Estimated by a model fitted to DFT

{"compound": "zinc-blende BAs", "space_group": "F-43m, #216", "system": "migration of the vanadium interstitial, charge state +1", "method": "ML-predicted r²SCAN", "migration barrier [eV]": 2.28}